* Co3Ru on amorphous HfO2 with 2 O/nm² between them: ML-r²SCAN (remark: a learned potential made the glass) work per unit area to separate the interface without relaxation 2.27 J m-2
* C16H14P2O4Pb [C2/c, monoclinic]: ML-r2SCAN+rVV10 hole mass 6.7 m_0
* Li6MgGa2 [R-3m, rhombohedral]: ML-r²SCAN shear modulus μ 21.8 GPa
* Na in Rh at 400 K: ML-r²SCAN free energy change per solute atom on segregation from the bulk to grain boundaries -0.81 eV
* amorphous Si65Mg32Y3 oxide: ML-r2SCAN+rVV10 (remark: a learned potential made the glass) Young's modulus 82 GPa
* amorphous Se9Si30Te61: ML-HSE06 (remark: a learned potential made the glass) estimated electronic gap not counting tail states 1.83 eV
* hexagonal cesium cadmium bromide, O atom occupying a Br lattice site (O_Br): ML-r2SCAN+rVV10 with HSE06 band edges (remark: further charges may be stable) acceptor level (0/-) above Ev 1.91 eV
* Ca3BiN(100) [Pm-3m]/ZrO2(100) [Pca21] junction: ML-r2SCAN+rVV10 (remark: this method failed a lab check) work per unit area to separate the interface into two free surfaces 1.70 J m-2